Task: estimate the ML-r2SCAN result for the (101̄0) MnFeAs surface (P6̄2m).
Answer: surface energy 1.12 J/m^2

Task: estimate the ML-r2SCAN result for the (111) CaVN₃ surface (C2/m).
Answer: surface energy 0.76 J/m^2